Estimates for ideal, clean interfaces

Compound & Theory & Work of separation [J/m²] \\
\hline
P21/m ZrTe3(10-1) on Im-3m W(110) & ML-predicted r2SCAN+rVV10 & 2.4 \\
chromium aluminum carbide (0001) with a sodium(110) overlayer & ML-predicted r2SCAN+rVV10 & 1.3 \\